Every entry in this file is a machine-learned estimate of what the listed functional would return, not a calculated or measured result. Some random noise has been added.

In estimated HSE06, the pair stabilization energy (energy saved by combining two neutral defects into a neutral complex) associated with wurtzite BeO containing the W_Be substitutional defect and a single Pt atom replacing Be as nearest neighbours is 2.99 eV.
When a defect pair in Ge (Fd-3m) with Na on a host lattice site next to Al occupying one Ge site is treated with estimated HSE06, the binding energy (energy released when two neutral defects form a neutral pair) is 0.59 eV.
According to estimated HSE06, the pair binding energy (energy of the isolated neutral defects minus that of the neutral pair) for substitutional N on the S site with C substituting for S as its nearest neighbour in monolayer MoS2 equals 1.3 eV.
Based on estimated HSE06, the pair dissociation energy (energy needed to split the neutral pair into isolated neutral defects) for a complex of As substituting for O and Pd substituting for Ga at nearest-neighbour separation in Ga2O3 (C2/m) is estimated at 0.55 eV.
